Approximate values from a learned model for materials that may not exist (not first-principles results).

With ML-r2SCAN, we obtain for N in hcp Co at 600 K a grain boundary segregation free energy of -0.5 eV.

With ML-r²SCAN+rVV10, we obtain for amorphous Nb74Mg26 oxide (remark: a learned potential made the glass) a Young's modulus of 80 GPa.

Calculations on Ge on Zn's site in Zn2Ge2AsP3 in C2 with ML-r²SCAN with HSE06 band edges (remark: further charges may be stable) yield a (+/0) CTL above the VBM of 1.3 eV.

Calculations on tin iridium oxide (Sn₃Ir₇O₂₀) in C2/c, No. 15 with ML-r2SCAN yield a shear modulus of 100 GPa.

With ML-r2SCAN, we obtain for Rh₂GeB in Pmc2₁, No. 26 a shear modulus of 81 GPa.

With ML-r2SCAN, we obtain for strontium terbium sulfide (SrTb₂S₄) in Pnma, No. 62 a static dielectric constant ε0 of 16.

With ML-HSE06, we obtain for a-Ge–Sb–Te (30 at.% Ge, 4 at.% Sb and 66 at.% Te) (remark: a learned potential made the glass) an estimated band gap Eg excluding band-tail states of 1.2 eV.

With ML-r2SCAN, we obtain for Sr7Bi3 in P63mc a bulk modulus B of 23 GPa.